Learned estimates of DFT results

[ML-r2SCAN with HSE06 band edges] PbGeF6 (space group R-3), Al_Ge defect (remark: further charges may be stable): transition level above valence band (0/-1) = 1.90 eV
[ML-r2SCAN with HSE06 band edges] BaIn2O4 (space group P21/m), interstitial H, in the growth that favours it most (remark: further charges may be stable): formation energy with Fermi level in mid gap = 0.16 eV
[ML-r2SCAN with HSE06's shift] amorphous Ge40As15P45 (remark: a learned potential made the glass; this method failed a lab check): predicted Tauc gap = 0.88 eV
[ML-r²SCAN] Ti2BaRb2O6 (space group I4/mmm): mean electron effective mass = 0.83 electron masses
[ML-r2SCAN+rVV10] NbTm3O7(101) surface (space group Cmcm): surface energy = 1.27 J/m²
[ML-r²SCAN] CsNbSb2O6 (space group Pa-3), (201) surface: surface energy = 0.51 J/m²
[ML-r²SCAN] YCuP2S6 (space group P21), (10-1) surface: surface energy = 0.19 J/m²
[ML-r2SCAN with HSE06 band edges] AgCrO2 (space group R-3m), O vacancy, in the growth that favours it most (remark: further charges may be stable): formation energy with Fermi level in mid gap = 3.34 eV
[ML-r²SCAN] Ga4Mn2Sc (space group I4/mmm), V_Sc (q = 0) defect, in the scandium-rich limit: formation energy = 2.54 eV
[ML-r2SCAN+rVV10] Ca3SiI2(101) surface (space group Fddd): surface energy = 0.46 J/m²
[ML-r2SCAN+rVV10] NaZn(NH2)3 (space group P21/c) (remark: without LO-TO splitting): highest zone-center phonon frequency = 3628 cm⁻¹
[ML-r²SCAN] InCa3Li6P3N2 (space group C2/c): bulk modulus = 60 GPa
[ML-r²SCAN] Rh5Ir2V5 (space group C2/m): formation energy = -0.44 eV per atom
[ML-r2SCAN+rVV10] RbDyZnS3 (space group P4/mnc): shear modulus = 24.3 GPa
[ML-r²SCAN] Ru3Sn3Ni2Al3 (space group Cmcm): plasma frequency = 3.40 eV
[ML-RPBE] TiMn6Sn6 (space group P6/mmm), (0001) surface: adsorption energy of C by RPBE = 2.19 eV
[ML-r²SCAN] Pt5Li6As (space group P2/m): resistivity at 300 K = 9.4 μΩ cm
[ML-HSE] Sc2SnRh6WO17 (space group P-1): predicted band gap = 2.26 eV
[an ML model of the study of a defect (r2SCAN, against HSE06's band edges)] Ba5Ge2N6 (space group C2/c), Sb_Ge defect (remark: further charges may be stable): defect's formation energy in mid-gap, under the growth that favours it = 1.83 eV
[ML-r2SCAN+rVV10] C13H12F2N2Zn (space group P-1): hole mass = 7.6 m_e
[ML-r²SCAN] ThRb2O3 (space group C2/c): shear modulus = 24.8 GPa
[ML-r2SCAN+rVV10, without spin-orbit coupling, averaged at 300 K, over all directions] CaBaS2 (space group R-3m): mean hole mass = 0.90 mₑ
[ML-r²SCAN] Ba2HoB2O6F (space group P1), temp. 300 K: isotopically pure lattice thermal conductivity = 1.12 W/(m K)
[ML-HSE] V2Pu4Cs3Cl21 (space group Cc): predicted band gap = 1.83 eV